crystal & space group & system & method & remark & result \\
\hline
Ba₃GeO(010) covered by LiOH(001) & - & - & ML-r2SCAN+rVV10 & this method failed a lab check & work of interfacial separation 0.55 J/m2 \\
amorphous Si45Sr40La9Mg6 oxide & - & - & ML-DFT-r2SCAN & a learned potential made the glass & formation energy E_f -3.20 eV/atom \\
Pd2ZnTi8 & I-42m & - & ML-DFT-r2SCAN & - & B0 131 GPa \\
Br in Ti at 650 K & - & - & ML-DFT-r2SCAN & - & free energy of grain boundary segregation -0.54 eV \\
VPd₃Se(111̄) & Cc & - & ML-DFT-r2SCAN & - & γ_surf 0.96 J/m2 \\
single-layer InSe in contact with VS₂ & - & - & ML-r2SCAN+rVV10 & - & rigid work of separation 0.25 J/m2 \\
Zr₀.₂Ti₀.₈O₂/GaN heterojunction & - & - & ML-r2SCAN with hybrid band edges & a learned potential made the glass; this method failed a lab check & electron injection barrier 0.67 eV \\
La & P6₃/mmc & Sn in dilute solid solution & ML-DFT-r2SCAN & - & enthalpy of solution from the pure element -1.78 eV \\
Sr₂ReIr(331) & Fm3̄m & - & ML-DFT-r2SCAN & - & work function Φ 2.47 eV \\
Mg₂SiO₄ & Imma & lithium replacing magnesium & an ML model of the study of a defect (r2SCAN, against HSE06's band edges, with one trapped carrier's self-interaction removed) & further charges may be stable & formation energy of the defect with the Fermi level at mid-gap, under growth conditions that favour it -0.20 eV \\
amorphous Cu48B24Pd22Zr6 & - & - & ML-DFT-r2SCAN & a learned potential made the glass; the modulus is about 15% above a fully relaxed glass's & E-modulus 107 GPa \\
V6GeAs & Pm-3 & neutral As vacancy, As-rich & ML-DFT-r2SCAN & - & formation energy 4.66 eV \\